These notes report only estimates from a machine-learned model of what the named methods would give, not calculations or measurements. Some random noise has been added.

Density functional theory with ML-predicted HSE06 puts the neutral-interstitial binding energy for a single SV defect in germanium after capturing an extra Zr atom between lattice sites at 3.4 eV.
For the interfacial segregation energy for Ta (bcc) on Si(110) with the Sb_Si substitutional defect at the interface (remark: an idealized interface), the ML-predicted r2SCAN value is about -0.8 eV.
Note that the ML-predicted r2SCAN interface segregation energy (lowest-energy interface site minus semiconductor bulk site) for the Au interstitial at an interface site in the amorphous Al2O3/Si(001) stack (remark: an idealized interface; a learned potential made the glass) is -1.37 eV.
According to ML-predicted HSE06, the neutral-pair binding energy for the nearest-neighbour pair of Bi substituting for C and an interstitial Au atom in SiC (P63mc) equals about 1.8 eV.
Next is MgO (Fm-3m) in which the V_Mg defect has captured an extra Au atom between lattice sites (remark: all defects neutral), where ML-predicted HSE06 puts the defect-pair binding energy at 6.79 eV.
In this work, the best-site segregation energy for the MoSi2/Ge(111) heterointerface hosting a substitutional Se atom (remark: an idealized interface) at the ML-predicted r2SCAN level is about -1.84 eV.
Entry for an extra Ni atom between lattice sites where Y2Au meets Si(001) (remark: an idealized interface): ML-predicted r2SCAN interfacial segregation energy (energy at the preferred interface site, taking the semiconductor interior as zero) = -1.5 eV.
For a single La atom replacing Si next to Y on a host lattice site in Si (Fd-3m) (remark: all defects neutral), the binding energy at the ML-predicted HSE06 level of theory is 2.2 eV.
According to ML-predicted HSE06, the pair binding strength (energy by which the neutral pair lies below its separate neutral constituents) for the first-neighbour pair formed by a single Ag atom replacing Al and substitutional Br on the As site in AlAs equals 2.9 eV.
This section concerns the Al(111)-on-HfSi2(101) (C49 structure) interface carrying F at an areal density of 10.0 nm^-2 (remark: not checked against measurements), whose work of separation (relaxed, with the impurity staying on whichever surface gives the lower energy) in ML-predicted r2SCAN is 1.0 J/m².
Within ML-predicted HSE06, the pair binding energy (neutral charge states, negative if unbound) for a complex of interstitial Ta and As on the Ge sublattice at nearest-neighbour separation in Ge (Fd-3m) comes to 0.62 eV.
For the F_O substitutional defect and Ta on the Ce sublattice side by side in CeO2, we find the ML-predicted HSE06 binding energy (drop in energy from two distant neutral defects to one neutral pair) to be 0.9 eV.
For the interface between Pd(111) and TiO2(101) (rutile structure) containing Cl at a coverage of 0.53 ML (remark: not checked against measurements), we find the ML-predicted r2SCAN relaxed separation work to be 0.1 J/m².
Method: ML-predicted HSE06; property: capture energy (drop in energy on adding one neutral interstitial to the neutral cluster); structure: the W interstitial bound to a vacancy decorated with four Si on adjacent substitutional sites in Ge; value: 4.4 eV.
The entry for the nearest-neighbour pair of the N-on-C substitution and Cd substituting for Si in 4H-SiC (remark: all defects neutral) records the ML-predicted HSE06 defect-pair binding energy as about 3.1 eV.
Note on ZrO2(-111) (baddeleyite structure) coated with Ir(111), with S impurities at 4.5e14 cm⁻² at the boundary (remark: not checked against measurements): film-substrate work of separation (including relaxation, with the impurity remaining on the surface where it is more stable) with ML-predicted r2SCAN is 0.0 J/m².
Note that the ML-predicted HSE06 neutral binding energy (referenced to the two isolated neutral defects, positive if pairing is favoured) for the first-neighbour pair formed by an interstitial Ta atom and Be occupying one Si site in silicon is 2.3 eV.
For a system consisting of a film of Sn(100) on MoB2(10-14) (rhombohedral MoB2 structure) with F at 8.6 atoms per nm² at the interface (remark: not checked against measurements), the ML-predicted r2SCAN relaxed interfacial work of separation is about 0.1 J/m².
